These calculated values have been blurred a little, so none is exact.

The approximate r2SCAN with HSE06 band edges data give the hole barrier for Si(110) covered by Ir as 0.55 eV.
Question: For Sb for Si in plane 3 (site 3, with 4 Si as neighbours) at a contact of amorphous Co0.50Si0.50 on Si, sample 2, what is the segregation energy from the bulk in approximate HSE06 + spin-orbit coupling? Answer: about -1.03 eV.
Here the hole barrier from the lower sheet into the upper for the 2D heterostructure PtTe2/WTeS (remark: this method failed a lab check: barrier for holes) is given by approximate r2SCAN+rVV10 with HSE06 band edges as -1.40 eV.
Within the approximate hybrid DFT (HSE06) approximation, the transition level below conduction band (-1/-2) for Ga vacancy in CuAu-I ordered InGaAs2 (P-4m2, an ordered alloy) (remark: v_Ga can rearrange into a lower defect) takes the value about 0.33 eV.
The free energy of segregation to grain boundaries for a solid solution of manganese in nickel at a temperature of 750 K, according to approximate DFT (r2SCAN), is about 0.0 eV.
The approximate r2SCAN+rVV10 with HSE06 band edges prediction for the hole barrier from the lower sheet into the upper of the 2D heterostructure HfSeS/MoxW1−xSe2 (x = 0.5) (remark: this method failed a lab check: barrier for holes) is 0.5 eV.
For a system consisting of a defect pair of a F dopant on an O site and a La dopant on a Hf site in monoclinic HfO2, the approximate PBE0 binding energy (positive if they attract) (F_O(-1) + La_Hf(-1) → F_O–La_Hf(-2)) is about 0.36 eV.
For monolayer phosphorene on Nb2CS2, the unrelaxed work of separation expected from approximate r2SCAN+rVV10 is about 0.07 J/m².
